- Na in Ru at 650 K: ML-r2SCAN meta-GGA ΔG_seg (bulk → GB) -0.94 eV
- GaSb/InAs0.125P0.3125Sb0.5625 on InP(001): ML-HSE06 + spin-orbit coupling (remark: this method failed a lab check) valence band offset Ev(GaSb) − Ev(InAs0.125P0.3125Sb0.5625) 0.17 eV
- Na4O (301) surface in I41/amd: ML-r2SCAN+rVV10 electron work function 2.54 eV
- Sc4AlGaTe9 in R-3, at 300 K: ML-r2SCAN meta-GGA kL (no isotope scattering) 1.52 W/mK